Approximate values: calculated results with some random noise added.

According to approximate HSE06, the transition level ε(-1/0) measured down from the CBM for Nb on W's site next to P on Se's site in 2H-WSe2 (P63/mmc) equals about 1.56 eV.
Going by approximate PBE0, the transition level ε(0/+1) measured from the VBM for a vacancy–vacancy defect pair (VAl–VN) in wurtzite AlN should be 2.22 eV.
System: Na migration by the interstitial mechanism in La2O3 (P-3m1, hexagonal, charge +1); functional: approximate HSE06; Em in the (0 0 1) plane: about 1.49 eV.
This section concerns a N–Ti defect pair (NO–TiHf) in hafnon (HfSiO4), whose transition level ε(-3/-2) measured from the VBM in approximate HSE06 is 6.6 eV.
With the approximate PBE0 functional, the Eb (Al_Sc⁰ + N_O⁺³ ⇌ (Al_Sc–N_O)⁺³, energy released on pairing) for an Al–N defect pair (AlSc–NO) in C-type Sc2O3 (remark: the host may rearrange around Al_Sc–N_O(+3)) works out to about 1.06 eV.
According to approximate r2SCAN, the energy of the lowest-lying structure found with net charge -3 and pair distance 4.92 Å, referenced to the closest pair for a C–Y defect pair (CO–YHf) in monoclinic HfO2 equals -0.64 eV.
The approximate r2SCAN prediction for the Eb (Mg_Hf⁰ + S_O⁺⁶ ⇌ (Mg_Hf–S_O)⁺⁶, energy released on pairing) of a Mg–S defect pair (MgHf–SO) in monoclinic HfO2 (P2_1/c, no. 14) (remark: Mg_Hf–S_O(+6) may not be converged; the host may rearrange around S_O(+6); S_O(+6) may not be converged) is about 3.24 eV.
